Properties predicted by machine learning for materials that may not exist (not first-principles results)

Q: What does ML-HSE give for Co2GeS4 (Pmn2_1, no. 31)?
A: The electronic dielectric constant is 7.45.

Task: estimate the ML-r²SCAN result for Nb4Mn2Si5 (Ibam, no. 72).
Answer: predicted band gap Eg 0.00 eV

Task: estimate the ML-r2SCAN+rVV10 result for Imm2 Cu2SnTe3(010) on P2/c ScTaO4(010) (remark: this method failed a lab check).
Answer: work of interfacial separation 0.30 J m⁻²

Q: What does ML-r²SCAN give for a (011)-oriented Ca4OsN4 surface (P-1, no. 2)?
A: The surface energy γ is 0.96 J m⁻².

Q: What does ML-r2SCAN+U give for a (011)-oriented SrMn2O3 surface (Immm, no. 71) (from the bulk band edges)?
A: The valence band maximum below the vacuum level is 2.70 eV.

Q: What does ML-r²SCAN give for Y5Sc3As8 (R-3m)?
A: The predicted band gap Eg is 0.00 eV.

Q: What does ML-r²SCAN give for Ta7Fe2O7 (P4/mmm, no. 123)?
A: The bulk elastic modulus is 255 GPa.

Task: estimate the ML-HSE result for Ba2Si7O16 (R-3, no. 148).
Answer: static dielectric constant κ 9.3

Task: estimate the ML-r²SCAN result for amorphous Si54Mg24Y18Ti4 oxynitride with 31% N (remark: a learned potential made the glass).
Answer: predicted electronic band gap taking tail states into account 2.78 eV

Task: estimate the ML-r²SCAN result for CaPb(BO3)2 (R-3, no. 148).
Answer: static dielectric constant κ 10.5

Task: estimate the ML-r2SCAN+rVV10 with HSE06 band edges result for the ZrN(100)/1L-antimonene junction (remark: this method failed a lab check).
Answer: φBn 0.52 eV

Q: What does ML-HSE06 with spin–orbit coupling give for the ZnTe–Hg0.125Zn0.625Cd0.25S0.1875Te0.8125 heterointerface, (001) orientation, at the in-plane lattice constant of ZnTe (remark: this method failed a lab check)?
A: The Ev(ZnTe) - Ev(Hg0.125Zn0.625Cd0.25S0.1875Te0.8125) is 0.04 eV.

Q: What does ML-HSE06 with spin–orbit coupling give for the In0.5625Al0.4375P–GaAs0.9375Sb0.0625 heterointerface, (110) orientation, at the in-plane lattice constant of InP (remark: this method failed a lab check)?
A: The Ec(GaAs0.9375Sb0.0625) - Ec(In0.5625Al0.4375P) is -0.64 eV.

Q: What does ML-HSE06 with spin–orbit coupling give for the Mg0.3125Zn0.6875O–Mg0.375Zn0.625O heterointerface, (0001) orientation, at the in-plane lattice constant of AlN (remark: this method failed a lab check)?
A: The Ec(Mg0.375Zn0.625O) - Ec(Mg0.3125Zn0.6875O) is 0.08 eV.

Q: What does ML-HSE give for YCd3Be(BF4)7F4 (P1, no. 1)?
A: The predicted band gap Eg is 7.98 eV.

Q: What does ML-r²SCAN give for Na2SrGe2O6(OH)2 (P-1, no. 2)?
A: The valence-band hole effective mass is 11.4 m0.

Task: estimate the ML-r²SCAN result for Al4Ni7Sb6 (Im-3m, no. 229).
Answer: predicted band gap Eg 0.00 eV

Q: What does ML-r²SCAN give for CsRuIrSi2 (I-4m2, no. 119)?
A: The resistivity ρ at 300 K is 25.9 μΩ·cm.

Task: estimate the ML-r²SCAN result for ZrRhAg (F-43m, no. 216).
Answer: resistivity ρ at 300 K 30.6 μΩ·cm

Task: estimate the ML-r²SCAN result for TbB3 (P-31m, no. 162) (remark: 4f levels left out).
Answer: predicted band gap Eg 0.00 eV

Q: What does ML-r2SCAN+rVV10 with HSE06 band edges give for the Al(001)–MgWO4(010) (wolframite type) interface?
A: The φBn is 0.42 eV.

Q: What does ML-HSE06 with spin–orbit coupling give for In0.875Al0.125As/In0.5625Al0.4375As0.75Sb0.25 on In0.875Al0.125P(001) (remark: this method failed a lab check)?
A: The Ec(In0.5625Al0.4375As0.75Sb0.25) - Ec(In0.875Al0.125As) is 0.51 eV.

Task: estimate the ML-r²SCAN result for IrZn13 (C2/m, no. 12).
Answer: modulus of rigidity (G) 49 GPa

Q: What does ML-r²SCAN give for AuSi4 (P3_121, no. 152)?
A: The modulus of rigidity (G) is 48.2 GPa.

Q: What does ML-HSE06 on a learned potential's paths give for Be hopping between interstitial positions in Be3Ta2O8 (C2/c, no. 15) (ion charge: 2, path: the easiest)?
A: The migration energy ΔEm is 1.04 eV.

Task: estimate the ML-r2SCAN+rVV10 result for LaIn2Bi2 (P6_3/mmc, no. 194).
Answer: predicted band gap Eg 0.00 eV

Task: estimate the ML-r²SCAN result for Na6LaMg2NiH12 (P213).
Answer: electron band mass 2.14 m0

Task: estimate the ML-r²SCAN result for MgCu2/ZnO(0001).
Answer: interfacial energy σ -2.57 J m⁻²

Task: estimate the ML-HSE result for Cs3V13O28F12 (I-43m, no. 217).
Answer: predicted band gap Eg 3.60 eV

Q: What does ML-r²SCAN give for a (10-1)-oriented KTaMn4In4O17 surface (P1, no. 1)?
A: The valence band maximum below the vacuum level is 5.50 eV.

Task: estimate the ML-r2SCAN+rVV10 with HSE06 band edges result for the Sn(101)/1L-ZrS3 junction (remark: this method failed a lab check).
Answer: φBn 0.10 eV

Q: What does ML-r²SCAN give for Nb2Cu2B (C2/c, no. 15)?
A: The predicted band gap Eg is 0.00 eV.